Source of all values: a machine-learned model estimating the named method's output, not calculations or measurements. Some random noise has been added.

For reference, the ML-predicted DFT-r2SCAN dopant segregation energy for an interface between Tl and Ge (001) containing a single zirconium interstitial (remark: an idealized interface) is -1.8 eV.
The ML-predicted r2SCAN+rVV10 result for the impurity-modified work of separation of Sn (100) bonded to LiTaO$_3$ (10$\bar{1}$0) with 2/3 ML of chlorine in between (remark: this method failed a lab check: a work of adhesion's change between two substrates) is 0.4 J/m².
Entry for zinc on the Ge sublattice placed at the CaSi-on-Ge (110) interface (remark: an idealized interface): ML-predicted DFT-r2SCAN segregation energy (negative when the best interface site is more stable than a site inside the semiconductor) = about -0.7 eV.
For reference, the ML-predicted DFT-HSE06 binding energy (neutral defects, positive means attraction) for Ge on Zn's site next to interstitial Pd in wurtzite ZnO (P63mc) is 0.9 eV.
Entry for interstitial Au next to interstitial Ru in monoclinic HfO2 (P21/c): ML-predicted DFT-HSE06 binding energy (positive if they attract) (between neutral defects) = 2.6 eV.
